Estimates for ideal, clean interfaces

P6/mmm ThIr5(0001) on P-3m1 Mg3Sb2(10-11) by ML-r²SCAN+rVV10 (remark: this method failed a lab check: work of separation) → work of interfacial separation 3 J/m2